1. TaN(110)–1L InSe interface: ML-r2SCAN+rVV10 with HSE06 band edges (remark: this method failed a lab check) n-type Schottky barrier 0.99 eV
2. RuO₂(110)–1L GaTe interface: ML-r2SCAN+rVV10 with HSE06 band edges (remark: this method failed a lab check) n-type Schottky barrier 1.40 eV
3. Ir(110)–1L SnS interface: ML-r2SCAN+rVV10 with HSE06 band edges (remark: this method failed a lab check) n-type Schottky barrier 0.72 eV
4. NbN(100)–1L arsenene interface: ML-r2SCAN+rVV10 with HSE06 band edges (remark: this method failed a lab check) n-type Schottky barrier 0.34 eV
5. monolayer SnSe on TaC(100): ML-r2SCAN+rVV10 with HSE06 band edges (remark: this method failed a lab check) n-type Schottky barrier 0.36 eV
6. Ir(100)–1L HfS₂ interface: ML-r2SCAN+rVV10 with HSE06 band edges (remark: this method failed a lab check) n-type Schottky barrier 0.67 eV
7. 1T-TaS₂–1L α-In₂Se₃ (tetrahedral In down) interface: ML-r2SCAN+rVV10 with HSE06 band edges (remark: this method failed a lab check) n-type Schottky barrier 1.10 eV
8. 1T-TaSe₂–1L PbI₂ interface: ML-r2SCAN+rVV10 with HSE06 band edges (remark: this method failed a lab check) n-type Schottky barrier 0.73 eV
9. graphite–1L GaS interface: ML-r2SCAN+rVV10 with HSE06 band edges (remark: this method failed a lab check) n-type Schottky barrier 0.99 eV
10. Pd(100)–1L α-In₂Se₃ (octahedral In down) interface: ML-r2SCAN+rVV10 with HSE06 band edges (remark: this method failed a lab check) n-type Schottky barrier -0.15 eV
11. Cu(110)–1L ZrNCl interface: ML-r2SCAN+rVV10 with HSE06 band edges (remark: this method failed a lab check) n-type Schottky barrier 0.05 eV
12. monolayer MoSe2 on Pt3Sn(111): ML-r2SCAN+rVV10 with HSE06 band edges (remark: this method failed a lab check) n-type Schottky barrier 0.82 eV
13. HfN(100)–1L Bi₂Te₃ interface: ML-r2SCAN+rVV10 with HSE06 band edges (remark: this method failed a lab check) n-type Schottky barrier -0.89 eV
14. Ag(110)–1L PdS₂ interface: ML-r2SCAN+rVV10 with HSE06 band edges (remark: this method failed a lab check) n-type Schottky barrier 0.44 eV
15. Ca₂N–1L ZrSe₂ interface: ML-r2SCAN+rVV10 with HSE06 band edges (remark: this method failed a lab check) n-type Schottky barrier 0.14 eV
16. Ga(010)–1L BiOCl interface: ML-r2SCAN+rVV10 with HSE06 band edges (remark: this method failed a lab check) n-type Schottky barrier -0.19 eV